These calculated values have been blurred a little, so none is exact.

For the nitrogen–nitrogen complex (N_{O}–N_{O}) in monoclinic InGaZnO₄ (P2/m, an ordered alloy) (remark: N_O–N_O(+3) may not be converged), the ε(3+/2+) − Ev expected from approximate PBE0 is about 1.90 eV.
For the vacancy–sulfur complex (V_{Ga}–S_{O}) in beta-Ga₂O₃ (C2/m) (remark: S_O–v_Ga(+5) may not be converged; S_O–v_Ga(+3) can rearrange into a lower defect; S_O–v_Ga can rearrange into a lower defect), the approximate HSE06 ε(5+/3+) − Ev is about 1.94 eV.
When the boron–gold complex (B_{Si}–Au_{Si}) in Si (remark: at or just beyond a band edge in HSE06) is treated with approximate r2SCAN, the ε(2+/1+) − Ev is -0.50 eV.
The value we adopt for the approximate HSE06 ε(1-/2-) − Ev of B on Mg's site next to Li on Mg's site in MgO (Fm-3m) (remark: at or just beyond a band edge in HSE06) is 6.65 eV.
With exchange and correlation described by approximate r2SCAN, the ε(2-/3-) − Ev for the magnesium–carbon complex (Mg_{Si}–C_{N}) in β-Si₃N₄ (remark: C_N–Mg_Si can rearrange into a lower defect) is 2.55 eV.
Q: What is the approximate HSE06 ε(4+/3+) − Ev for the nitrogen–gallium complex (N_{O}–Ga_{Zr}) in monoclinic ZrO₂? A: 0.7 eV.
Density functional theory with approximate HSE06 puts the ε(0/1-) − Ev for the nitrogen–magnesium complex (N_{O}–Mg_{Hf}) in orthorhombic HfO₂ (Pca2₁) (remark: the host may rearrange around Mg_Hf–N_O(0); Mg_Hf–N_O(-1) has rearranged away from the named sites; the host may rearrange around Mg_Hf–N_O(-1)) at about 2.63 eV.
